These calculated values have been blurred a little, so none is exact.

[approximate r²SCAN+rVV10 with HSE06 band edges] The electron barrier from the lower sheet into the upper for a vertical MgCl2/SnS2 heterostructure of monolayers is about 3.2 eV.
For the Ge/Si0.25Ge0.75(001) heterojunction with Cl incorporated interstitially at the interface (0.79×10¹⁴ cm⁻²) (remark: another sort of site lies lower; the alloy is an ordered stand-in), the approximate r2SCAN segregation energy (from the interior of Si0.25Ge0.75) is 0.05 eV.
Modelling substitutional Ge on the Ga site adjacent to substitutional Be on the Ga site (Ge_Ga–Be_Ga) in gallium nitride (GaN) with approximate r2SCAN, one finds that the binding energy (positive if they attract) (Be_Ga(-1) + Ge_Ga(+1) → Be_Ga–Ge_Ga(0)) is 0.8 eV.
Question: For an interstitial H atom adjacent to a missing Ti atom (H_i–v_Ti) in antiferrodistortive TiSrO3 (remark: sensitive to the host's soft mode; the perfect host can distort, which the reference lacks; the host may rearrange around v_Ti–H_i(0); the host may rearrange around v_Ti(0); v_Ti can rearrange into a lower defect), what is the binding energy (positive if they attract) (between neutral defects) in approximate HSE06? Answer: about 2.79 eV.
Entry for an interstitial F atom adjacent to a substitutional In atom (F_i–In_Ge) in Ge: approximate r2SCAN binding energy (positive if they attract) (In_Ge(-1) + F_i(-1) → In_Ge–F_i(-2)) = -0.2 eV.
As for interstitial Co diffusion in rutile TiO2 (P42/mnm, triply positive) (remark: 1 of the search's elastic bands or relaxations gave no result, which could hide a lower path; The test that the top is a first-order saddle didn't settle; At the highest saddle the closed shell isn't the lowest electronic state; If the spin changes on the way, to 2 unpaired electrons, the barrier in r2SCAN could be as low as 1.09 eV; If the spin changes on the way, to 2 unpaired electrons, the barrier in HSE06 could be as low as 0.88 eV; If the spin changes on the way, to 4 unpaired electrons, the barrier in r2SCAN in the smaller cell could be as low as 1.37 eV), the upper bound on the migration barrier (in all three dimensions) with approximate r2SCAN comes out at 2.48 eV.
For reference, the approximate r²SCAN+rVV10 with HSE06 band edges electron barrier from the lower sheet into the upper for a vertical SnS2/MoxW1−xS2 (x = 0.75) heterostructure of monolayers is about -1.15 eV.
The approximate HSE06 prediction for the transition level above valence band (0/-2) of substitutional La on the Zr site adjacent to substitutional La on the Hf site (La_Zr–La_Hf) in monoclinic ordered Hf0.5Zr0.5O2 (Pc, compositionally ordered alloy) is about 1.90 eV.
The approximate r2SCAN result for the partition energy (inside Si0.75Ge0.25 less inside Si) of O as an interstitial at the interface of Si0.75Ge0.25 on Si(110) (1.19×10¹⁴ per cm²) (remark: the alloy is an ordered stand-in) is about -0.20 eV.
Next is interstitial H diffusion in gallium antimonide (GaSb) (singly negative), where approximate HSE06 puts the migration barrier (in all three dimensions) at about 1.20 eV.
Q: What is the approximate r²SCAN+rVV10 with HSE06 band edges hole barrier from the lower sheet into the upper for a vertical WSTe/MoSeS heterostructure of monolayers (remark: unreliable, as it has next to no gap; this method failed a lab check: barrier for holes)? A: -1.57 eV.
Within the approximate HSE06 approximation, the top of the highest hop in which the guest moves for vacancy-mediated Y diffusion on the Zr sublattice in monoclinic ZrO2 (P21/c, net charge -5) (remark: The guest and the vacancy have formal charges of one sign, so they may repel, and be kept together only by the definition) takes the value 1.94 eV.
The approximate LDA (VASP) segregation energy per defect for a Σ27(115) Co GB with B_Co at the small-volume site is about -2.04 eV.
For a missing Hf atom adjacent to substitutional Ti on the Hf site (v_Hf–Ti_Hf) in orthorhombic hafnium oxide (HfO2) (Pca21) (remark: Ti_Hf–v_Hf(-4) may not be converged; Ti_Hf–v_Hf can rearrange into a lower defect), approximate PBE0 gives the transition level above valence band (-2/-4) as 2.52 eV.
Method: approximate r2SCAN; property: migration barrier (in all three dimensions); structure: interstitial Sn diffusion in bixbyite Y2O3 (Ia-3, net charge 0) (remark: The lowest form's or the saddle's largest moves, in the smaller cell and then in HSE06, add up to over 0.8 Å, so HSE06's value is less sure); value: about 1.37 eV.
For a system consisting of Si0.5Ge0.5 on Ge(001) with a substitutional Se impurity (Ge or Si site) at the interface (0.78×10¹⁴ cm⁻²) (remark: the alloy is an ordered stand-in), the approximate r2SCAN segregation energy (from the interior of Ge) is about -0.10 eV.
For vacancy-mediated Ca diffusion on the Al sublattice in aluminum nitride (AlN) (net charge -4) (remark: The guest and the vacancy have formal charges of one sign, so they may repel, and be kept together only by the definition), the approximate r2SCAN top of the highest hop in which the guest moves is 0.3 eV.
The unrelaxed work of separation obtained with approximate r2SCAN for the crystalline Nb3TiC4/a-HfO2 interface, with 4.5 O/nm² at the interface (remark: a learned potential made the glass) is 3.64 J/m².
